# Approximate values from a learned model for possibly hypothetical materials (not first-principles results)

Formula & Symmetry & System & Functional & Remark & Result \\
\hline
KCuMgTe2 & P3m1 & interstitial Ru & an ML model of the study of a defect (r²SCAN, against HSE06's band edges) & further charges may be stable & mid-gap defect formation energy in the most favourable chemical-potential limit 2.95 eV \\
Pm-3m BaNbO3(100) on Fm-3m TaC(100) & - & - & ML-r²SCAN+rVV10 & this method failed a lab check & work of separation 2.09 J m-2 \\
a-Si0.54K0.34P0.12O1.55 & - & - & ML-r²SCAN with HSE06's shift & a learned potential made the glass; this method failed a lab check & predicted E_Tauc 6.37 eV \\
Ru10InB3 & Fm-3m & (111) surface & ML-RPBE & - & RPBE-calculated hydrogen adsorption energy ΔE_H* -0.54 eV \\
Sr2Pt9Al & Cm & - & ML-DFT (r2SCAN) & - & shear modulus of elasticity 60 GPa \\
Co2NiGe2Rh3 & P6_3/mmc & (10-10) surface & ML-DFT (r2SCAN) & - & workfunction 4.77 eV \\
In(101)–rhombohedral trifluoride-structured AlF3(01−12) interface & - & - & ML-r²SCAN+rVV10 & this method failed a lab check & work of separation 0.26 J m-2 \\
NaTa0.25Sb0.75O3/AgNbO3 on K0.5Ag0.5TaO3(001) & - & - & an ML model of a dielectric-dependent hybrid + spin-orbit coupling & this method failed a lab check & conduction-band offset (AgNbO3 minus NaTa0.25Sb0.75O3) -0.31 eV \\